Rough figures, taken from calculations and perturbed at random

m-HfO2, Ta-on-Hf substitution paired with one Sc atom in place of a host Hf atom at nearest-neighbour distance
functional: approximate HSE06
neutral-state association energy: 4.27 eV